Learned estimates of DFT results for materials that may not exist.

formula & symmetry & case & functional & result \\
\hline
I in Mo at 700 K & - & - & ML-DFT (r2SCAN) & grain-boundary segregation free energy ΔG_seg -1.72 eV \\
Gd3Al5O12 (gadolinium aluminum oxide) & P-3m1 & temperature: 300 & ML-DFT (r2SCAN) & isotope-pure κph at room temperature, averaged over directions (BTE, r2SCAN) 7.4 W/(m K) \\